Calculated results with some random noise added

approximate HSE06 predicts that a complex of substitutional C on the O sublattice and substitutional Lu on the Hf sublattice in monoclinic HfO2 (P21/c) (remark: the host may rearrange around C_O–Lu_Hf(+5); C_O–Lu_Hf(+5) may not be converged) has a +5/+3 thermodynamic level (from VBM) of 2.45 eV.